Estimates, from a fitted model

Product: Ba0.85Ge0.15As11.85Ir4
ML-estimated Debye temperature: 302 K

Product: Be13Ca
ML-estimated Debye temperature: 870 K

Product: Sm2S2O7
ML-estimated Debye temperature: 399 K

Product: BaAg2SiO4
ML-estimated Debye temperature: 284 K

Product: Cs3ZnPSe23
ML-estimated Debye temperature: 131 K

Product: Hf3P
ML-estimated Debye temperature: 172 K